According to ML-r2SCAN, Pt2SrAs2 (I4/mmm) has a bulk resistivity at room temperature of 51 μΩ cm.
According to ML-r²SCAN+rVV10 with HSE06 band edges, a HfRu (100) [Pm-3m]/BaAl2Te4 (100) [P4/nbm] stack, lattice match 2 (remark: this method failed a lab check) has a Schottky barrier to the conduction band of 0.6 eV.
According to ML-r2SCAN, Mn3Zn5Cu4SbPd3 (P4/mmm) has a B0 of 122 GPa.
According to ML-r²SCAN+U and HSE06, Sr3Fe2Se6O18 (R-3c) has a static dielectric constant of 9.
According to ML-r2SCAN, the (101) surface of Al3Ga2InSi3 (Pcca) has a work function of 4.2 eV.
At the ML-r²SCAN+rVV10 with HSE06 band edges level, a silver-site vacancy in AgKTe (Pnma) (remark: further charges may be stable) shows a transition level ε(-/0) measured from the VBM of 0.1 eV.
According to ML-r2SCAN, the interface between In and β-Ga2O3 (-201) has an interfacial energy per unit area (γ_int) of 0.6 J/m2.
According to ML-HSE06, lithium-site nickel in AlLi5S4 (P21/m) (remark: further charges may be stable) has a transition level ε(0/+) measured from the VBM of 2.0 eV.
According to ML-r²SCAN with hybrid band edges, the a-Al2Sr2O5/GaP insulator-semiconductor interface (remark: a learned potential made the glass; this method failed a lab check) has a conduction-band offset ΔEc (Al2Sr2O5 relative to GaP) of 1.4 eV.
At the ML-r2SCAN level, Y5Ru2Sn (I4/mcm) shows a B0 of 69 GPa.
According to ML-r2SCAN, a V3Ta gate electrode on a-Al2O3, with 2 O/nm² at the interface (remark: a learned potential made the glass) has a work per unit area to separate the interface without relaxation of 2.8 J/m2.
At the ML-r2SCAN level, the interface between V2C and ZnSe (001) shows an interfacial energy per unit area (γ_int) of 1.4 J/m2.
At the ML-r²SCAN+rVV10 level, C2/m Ga4GeO8(20-1) on Pm-3m SrTiO3(100) (remark: this method failed a lab check) shows a work of separation of 0.8 J/m2.
At the ML-r²SCAN+rVV10 level, SnZrRb2S4 (C2/c) shows a B0 of 40 GPa.
At the ML-HSE06 level, Sb6P6IrPtO24 (P212121) shows an estimated band gap Eg of 2.3 eV.
According to ML-r²SCAN+rVV10 with HSE06 band edges, 1L-SnS2 contacted by CoSi2 (111) (remark: this method failed a lab check) has a Schottky barrier to the conduction band of 0.1 eV.
According to ML-r²SCAN+rVV10, amorphous Sn0.37Ga0.29Si0.26Hf0.08O1.86 (remark: a learned potential made the glass) has a mass per unit volume of 5.3 g cm⁻³.
At the ML-r²SCAN+rVV10 level, GaZn2AgTe4 (I-42m) (remark: without LO-TO splitting) shows a highest Γ-point phonon frequency of 207 1/cm.
According to ML-r2SCAN, Sc3Al5O12 (Ia-3d) has a conduction-band effective mass of 2.4 m_0.
At the ML-r2SCAN level, SnTiCl6 (C2/c) shows an enthalpy of formation of -1.6 eV per atom.
At the ML-r2SCAN level, GaNp2Ge2 (P4/mbm) shows a bulk resistivity at room temperature of 97 μΩ cm.
At the ML-r2SCAN level, Cs4TiAg4H2F16 (C2) (remark: without LO-TO splitting) shows a highest Γ-point phonon frequency of 2190 1/cm.
According to ML-r²SCAN+rVV10, ScMgCsTe3 (Cmcm) has a direction-averaged phonon thermal conductivity of the isotopically pure crystal at 300 K from the Boltzmann transport equation with r2SCAN of 1.2 W m-1 K-1.
At the ML-HSE06 + SOC level, the In0.5625Ga0.4375As/In0.25Al0.75As0.25Sb0.75 interface on a (001) GaSb substrate (remark: this method failed a lab check) shows a conduction band offset (In0.25Al0.75As0.25Sb0.75 relative to In0.5625Ga0.4375As) of 1.3 eV.
At the ML-r²SCAN with HSE06 band edges level, Mo on ZnO(10-10) (remark: this method failed a lab check) shows a Schottky barrier to the conduction band of 0.0 eV.
According to ML-r2SCAN, a (110)-oriented surface of Sc4LiO5 (I4/m) has a work function of 2.7 eV.
According to ML-r²SCAN+rVV10 with HSE06 band edges, the sulfur self-interstitial in Al2SrS4 (P4/nbm) (growth conditions giving the lowest defect formation energy) (remark: further charges may be stable) has a formation energy for EF in the middle of the band gap of 1.1 eV.
According to ML-r2SCAN, Ba3Ta6Hf4O26 (P21) has an effective hole mass of 8 m_0.
According to ML-r2SCAN, NiP2 (R-3m) has a Drude plasma frequency of 3.8 eV.
According to ML-r2SCAN, V2Ti2Gd3NaO13 (Cm) has an effective hole mass of 7 m_0.
According to ML-r2SCAN, Ru5CrZr6 (Immm) has an enthalpy of formation of -0.6 eV per atom.
According to ML-r²SCAN+rVV10 with HSE06 band edges, a film of PbI2 (0001) [P63mc] [4H polytype] on RbDyS2 (11-20) [R-3m] (remark: 4f levels left out) has a valence band offset (PbI2 relative to RbDyS2) of -1.2 eV.